Estimated by a model fitted to DFT

| formula | functional | interfacial work of separation [J m⁻²] |
|---|---|---|
| CoSn(20-21) (P6/mmm)/CoPt(001) (P4/mmm) interface | ML-estimated r²SCAN+rVV10 | 3.44 |
| FeCo(110) (Pm-3m)/TmMg(100) (Pm-3m) interface | ML-estimated r²SCAN+rVV10 | 3.23 |
| Sc2Si2O7(110) (C2/m)/Ho2O2Se(0001) (P-3m1) interface | ML-estimated r²SCAN+rVV10 | 1.31 |
| FeAl3Si2(100) (Pbcn)/YSi2(101) (I41/amd) interface | ML-estimated r²SCAN+rVV10 | 1.99 |